{"formula": "Ca₃La₅Rh₁₀Sc₂", "sg": "P4/mmm", "case": "(110) face", "xc": "ML-RPBE", "RPBE-calculated nitrogen adsorption energy ΔE_N* [eV]": -0.8}
{"formula": "CeP₁₄Pd₁₆Si₂Sn₈Th₇", "sg": "P6₃/mmc", "case": "(10-10) face", "xc": "an ML model of the study of adsorption in HSE06+D4 (starting from r2SCAN's structures)", "E_ads of CO (HSE06+D4) [eV]": -1.1}